Source of all values: a machine-learned model estimating the named method's output, not calculations or measurements. Some random noise has been added.

ML-r2SCAN+rVV10 | the TiN(001)/quartz-type SiO2(0001) stack with Al impurities at 9.7e14 cm⁻² between the layers (remark: this method failed a lab check: a work of adhesion's change between two substrates) | relaxed work of separation (cost per unit area of detaching the film, with the impurity on the more favourable face) | about 0.3 J/m2
The work of separation (relaxed separated slabs minus the joined interface, per unit area, with the impurity on its preferred side) for Ta(110) on Ni2Si(100) (Co2Si structure) with O at an areal density of 6.4 nm^-2 between them (remark: this method has passed no lab check, and failed one on pairs that react), according to ML-r2SCAN+rVV10, is about 1.8 J/m².
Using ML-r2SCAN+rVV10, we find that the relaxed work of separation (impurity left on the energetically preferred surface) for Sr(111) on Ta2C(01-11) (anti-CdI2 structure) with 9.3 P atoms per square nanometre where the two meet (remark: this method has passed no lab check, and failed one on pairs that react) is about 2.16 J/m2.
Checked the ML-r2SCAN+rVV10 work of adhesion (energy per area to part the interface into relaxed surfaces, leaving the impurity where the energy is lower) for TiAl(101) on Hf-ended orthorhombic perovskite-type SrHfO3(101) with 5.3e14 atoms/cm² of F where the two meet (remark: this method failed a lab check: a work of adhesion's change between two substrates) and got about 0.49 J/m2.
